amorphous SiO$_2$/HfO$_2$ with a mixed-oxide dipole layer (75% Nd, 25% Sr) | ML-r²SCAN (remark: a learned potential made the glass; this method failed a lab check; the HfO2 is largely crystalline) | gate threshold voltage shift -0.774 V